Cd₂Zn(PO₄)₂ in P1 (absolute temperature 300 K) was studied in ML-DFT-r2SCAN, where its four-phonon percentage of the total scattering rate of heat-carrying phonons equals 21.8.